Learned estimates of DFT results for materials that may not exist (not simulated directly):

We ran ML-r2SCAN+rVV10 on amorphous Ta63Hf17Sb13Si7 oxide (remark: a learned potential made the glass) and found that its mass per unit volume is 7.18 g/cm^3.

When N migration by the vacancy mechanism in HfNbV2N2 (I422) (path: the easiest) is calculated with ML-r2SCAN on a learned potential's paths, the migration energy is 2.81 eV.

We ran ML-r2SCAN+rVV10 on the single-layer BiOBr/AuIn2(111) interface and found that its work of adhesion W_adh for rigid separation is 0.28 J/m2.

When triclinic PuV12SiSn3Pd8 (P1) is calculated with ML-r2SCAN meta-GGA, the estimated VBM–CBM gap is 0.00 eV.

We ran ML-r2SCAN+rVV10 on monoclinic Si4CS6 (P21/m) and found that its rigidity modulus is 21.4 GPa.

We ran ML-r2SCAN+rVV10 on amorphous Sn64S22Hf14 oxide (remark: a learned potential made the glass) and found that its mass per unit volume is 5.92 g/cm^3.

When amorphous Si24Y16.3Ge2.6O16N41.1 is calculated with ML-r2SCAN with HSE06's shift (remark: a learned potential made the glass; this method failed a lab check), the estimated Tauc optical gap is 3.99 eV.

We ran ML-r2SCAN+rVV10 on the single-layer PtS2/Au(110) interface and found that its work of adhesion W_adh for rigid separation is 0.92 J/m2.

We ran ML-r2SCAN+rVV10 with HSE06 band edges on R-3m RbPrSe2(10-11) on F-43m BeS(110) (remark: 4f levels left out) and found that its barrier height for holes going from the film to the substrate is 1.40 eV.

When amorphous Si37.3Mg5.1O13.2N44.3 is calculated with ML-r2SCAN meta-GGA (remark: a learned potential made the glass), the dielectric constant κ (static) is 8.3.

When tetragonal Ni6MnZr (P4/mmm) is calculated with ML-r2SCAN, quasi-harmonic to first order, the mean linear thermal expansion coefficient at 300 K from r2SCAN is 10.8 ppm/K.

When Mn3SiS2F6 (C2) is calculated with ML-HSE06 hybrid DFT, the estimated VBM–CBM gap is 3.95 eV.

When niobium diffusing interstitially in tetragonal Zn2Nb3 (I4/mmm) (path: the easiest) is calculated with ML-r2SCAN on a learned potential's paths, the migration energy is 0.20 eV.

When Mn_{Si} in tetragonal silicon diselenide (I41/acd) is calculated with ML-DD-RSH-CAM (remark: further charges may be stable), the (+/0) thermodynamic transition level above the valence band edge is 0.10 eV.

When neutral V_{O} in monoclinic W3In2Li2SeO16 (P2) (O-rich) is calculated with ML-r2SCAN meta-GGA, the ΔEf is 1.57 eV.

We ran ML-r2SCAN with HSE06's shift on amorphous indium-gallium-antimony-sulfur (24 at.% In, 20 at.% Ga, 6 at.% Sb and 50 at.% S) (remark: a learned potential made the glass; this method failed a lab check) and found that its estimated Tauc optical gap is 1.28 eV.

We ran ML-r2SCAN+rVV10 with HSE06 band edges on monolayer TiS3 on VTe2 (remark: this method failed a lab check) and found that its φBn is 0.36 eV.

We ran ML-r2SCAN+rVV10 on Rb2ThAs2 (P-3m1) and found that its rigidity modulus is 13.3 GPa.

We ran ML-r2SCAN+rVV10 with HSE06 band edges on N_{S} in wurtz-kesterite SnCdAg2S4 (remark: further charges may be stable) and found that its (0/−) thermodynamic transition level above the valence band edge is 0.71 eV.

We ran ML-r2SCAN meta-GGA on a neutral Sr vacancy in SrAg2Bi2 (Cmcm) (Sr-rich) and found that its ΔEf is 3.23 eV.

When the single-layer α-In2Se3 (octahedral In down)/VSe2 interface is calculated with ML-r2SCAN+rVV10 with HSE06 band edges (remark: this method failed a lab check), the φBn is -0.03 eV.

We ran ML-r2SCAN+rVV10 on rhombohedral ordered SrTe0.5S0.5 (R-3m) and found that its mh* is 0.70 m0.

We ran ML-HSE06 on a learned potential's paths on zinc diffusing interstitially in orthorhombic zinc silicon nitride (Pna21) (ion charge: 2, path: the easiest) and found that its migration energy is 0.25 eV.

We ran ML-r2SCAN meta-GGA on a (22-1) slab of monoclinic Al7Ca2 (C2/m) and found that its γ_surf is 0.86 J/m2.

When amorphous Te23.6Ta6.4Nb1.9O68.1 is calculated with ML-r2SCAN meta-GGA (remark: a learned potential made the glass), the dielectric constant κ (static) is 24.0.

We ran ML-r2SCAN meta-GGA on orthorhombic GaV3Al2Mg6N12 (Pmn21) and found that its isotopically pure average lattice thermal conductivity at 300 K (r2SCAN, BTE) is 38 W/m-K.

When neutral V_{Al} in orthorhombic Ni2Fe2AlTi10AsC10 (Fddd) (Al-rich) is calculated with ML-r2SCAN meta-GGA, the ΔEf is 2.38 eV.

We ran ML-r2SCAN+rVV10 on trigonal GeSi2 (P-3m1) and found that its rigidity modulus is 64 GPa.

When a (110) slab of cubic Ti2LaCsO6 (Pm-3m) is calculated with ML-r2SCAN+rVV10, the ionization potential is 5.64 eV.

When the In0.625Ga0.375As–Al0.875Ga0.125As heterointerface, strained to GaAs (001) is calculated with ML-HSE06+SOC (remark: this method failed a lab check), the barrier height for electrons going from the first layer to the second layer is 0.67 eV.

We ran ML-r2SCAN+rVV10 on the single-layer GaSe/Co(0001) interface and found that its work of adhesion W_adh for rigid separation is 0.81 J/m2.

When a (101) slab of orthorhombic Ag2SiOS2 (Cmc21) is calculated with ML-r2SCAN+rVV10, the ionization potential is 5.93 eV.